crystal  space group  theory  estimated minimum direct energy gap [eV]
Ga4MgLi2Ge2Si6O24  P-1  ML-HSE06  5.87
Ba2BiUS6  C2/m  ML-HSE06  2.34
GaCd2CuS4  Cm  ML-HSE06  1.15
NpCrCoS4  Imma  ML-HSE06  1.66
herderite (CaBePO4F)  -  ML-r2SCAN  7.03
Zn2RaF6  P-31m  ML-HSE06  7.12
Na3Ni2NbS6  C2/m  ML-HSE06  1.78
InNaFr2H6  Fm-3m  ML-HSE06  2.93
CuNaO2  P21/c  ML-r2SCAN+U+rVV10  1.30
CaTe2O5  Pbcn  ML-r2SCAN+U  3.29
Sn2BeMgAs4  R3c  ML-r2SCAN  0.47
Rb7Ca8Ac7O23  C2/m  ML-r2SCAN  1.78